# Predictions of a model fitted to DFT for known or invented materials

* Li3MgBe2P3 (space group I4mm, tetragonal): ML-r2SCANh static dielectric constant 16.5
* Sr6H6Li2O6 (space group C2/m, monoclinic): ML-r2SCAN and r2SCAN+rVV10 static dielectric constant 11.7
* Sr7Cd8HgS14O2 (space group C2/m, monoclinic): ML-r2SCAN and r2SCAN+rVV10 static dielectric constant 17.6
* BaY4Mo2Se4O22 (space group P-1, triclinic): ML-r2SCAN and HSE06 static dielectric constant 11.2
* Cs2V5O13 (space group I4mm, tetragonal): ML-r2SCAN+U and HSE06 static dielectric constant 7.3
* Bi2CdTiO6 (space group R3, rhombohedral): ML-r2SCANh static dielectric constant 39.9
* C7H6O3S (space group R3m, rhombohedral): ML-r2SCAN and r2SCAN+rVV10 static dielectric constant 3.64
* SrLa2CoO6 (space group P21, monoclinic): ML-r2SCAN+U and HSE06 static dielectric constant 21.1